A fitted model's guesses for possibly hypothetical materials (not first-principles results):

formula	space group	case	functional	result
AuPd₇In₁₄Mg₂Y₈	P4/nmm	-	ML-r2SCAN	D(EF) with spin-orbit interaction 0.385 per eV per atom
MnTh₂Ge	Ama2	-	ML-r2SCAN	spontaneous magnetization 0.005 T
CuInGeSe4	I-4	at 300 K	ML-r²SCAN+rVV10	anharmonic phonon linewidth as a percentage of phonon frequency (weighted by heat capacity) 1.44
NdLuSc2O6	Pmn21	-	ML-r2SCAN	K 177 GPa
TaS₃	P2₁/m	-	ML-r²SCAN+rVV10	phonon free energy at 100 K 43.8 meV atom⁻¹
CrHf₃	Cmcm	-	ML-PBEsol	ρ 12.9 g/cm3
Mn6Al2Cd2Te10S	P21/c	-	ML-r²SCAN+rVV10	largest phonon band gap 84 cm-1
Co₂SbS₄	I4₁/a	-	ML-r2SCAN	wavelength of the reflectance dip 543 nm